Crystal	Functional	Remark	Valence offset (film less substrate) [eV]
R-3c Ga2O3(0001) on P-3m1 SnSe2(0001)	ML-r2SCAN+rVV10 with HSE06 band edges	-	-0.6
P63/mmc MnTe(11-20) on P63/mmc BN(0001)	ML-r2SCAN+rVV10 with HSE06 band edges	-	1.8
orthorhombic PtF$_4$ (100) on a 6H SiC (0001)A substrate, lattice match 3	ML-r2SCAN+rVV10 with HSE06 band edges	-	-0.3
antiperovskite Na$_3$OCl (100) on an orthorhombic SiS$_2$ (110) substrate	ML-r2SCAN+rVV10 with HSE06 band edges	-	1.9
hexagonal MgTe (10$\bar{1}$0) on a cubic BAs (110) substrate	ML-r2SCAN+rVV10 with HSE06 band edges	-	-1.0
hexagonal BeO (10$\bar{1}$0) on a hexagonal CuI (0001)A substrate	ML-r2SCAN+rVV10 with HSE06 band edges	-	-3.5
cubic AlP (100) on an orthorhombic Sr$_2$SnS$_4$ (100) substrate, lattice match 2	ML-r2SCAN+rVV10 with HSE06 band edges	-	1.5
cubic ScN (100) on a trigonal Te (10$\bar{1}$0) substrate	ML-r2SCAN+rVV10 with HSE06 band edges	-	-0.3
rhombohedral Th$_3$N$_4$ (0001) on a monoclinic Ga$_2$O$_3$ (100) substrate	ML-r2SCAN+rVV10 with HSE06 band edges	-	2.9
tetragonal CdSiAs$_2$ (110) on a trigonal CaSb$_2$O$_6$ (10$\bar{1}$1) substrate	ML-r2SCAN+rVV10 with HSE06 band edges	-	3.6
tetragonal NiF$_2$ (101) on a hexagonal MoTe$_2$ (0001) substrate	ML-r2SCAN+rVV10 with HSE06 band edges	-	-3.2
tetragonal BaTe$_3$ (101) on a trigonal Si$_3$N$_4$ (10$\bar{1}$0) substrate	ML-r2SCAN+rVV10 with HSE06 band edges	-	1.2
cubic CdSe (110) on a hexagonal BeO (11$\bar{2}$0) substrate, lattice match 2	ML-r2SCAN+rVV10 with HSE06 band edges	-	2.5
tetragonal SnF$_4$ (001) on an orthorhombic Bi$_2$TeO$_6$ (010) substrate	ML-r2SCAN+rVV10 with HSE06 band edges	-	-3.5
Fm-3m KBr(100) on C2/c GdNbO4(010)	ML-r2SCAN+rVV10 with HSE06 band edges	4f levels left out	0.9
tetragonal Ba$_4$As$_2$O (101) on an orthorhombic ScAlO$_3$ (001) substrate	ML-r2SCAN+rVV10 with HSE06 band edges	-	3.4
cubic FeSi (100) on a cubic Ge (100) substrate	ML-r2SCAN+rVV10 with HSE06 band edges	-	-0.7
I-42m Cu2CdGeSe4(001) on Pm-3m KMgH3(100)	ML-r2SCAN+rVV10 with HSE06 band edges	-	0.9
orthorhombic BaZnF$_4$ (010) on a cubic AlAs (110) substrate	ML-r2SCAN+rVV10 with HSE06 band edges	-	-5.3
monoclinic Cu$_2$SiS$_3$ (010) on a rock-salt LiH (110) substrate	ML-r2SCAN+rVV10 with HSE06 band edges	-	1.6
cubic ZnS (110) on a rhombohedral RbErO$_2$ (10$\bar{1}$4) substrate	ML-r2SCAN+rVV10 with HSE06 band edges	4f levels left out	0.3
GaSe (0001) [P6$_3$/mmc] on a rhombohedral KPrTe$_2$ (0001) substrate	ML-r2SCAN+rVV10 with HSE06 band edges	4f levels left out	-1.9
TiO$_2$ (110) [P4$_2$/mnm] on a rhombohedral CdGeAs$_2$ (01$\bar{1}$2) substrate	ML-r2SCAN+rVV10 with HSE06 band edges	-	-2.6
Fm-3m PbSe(111) on P-3m1 ZrS2(0001)	ML-r2SCAN+rVV10 with HSE06 band edges	-	1.5